Neural-network predictions for possibly hypothetical materials.

[ML-r2SCAN+U] YCo(BTe3)2 (space group R-3), (32-51) surface: E_surf = 0.29 J m⁻²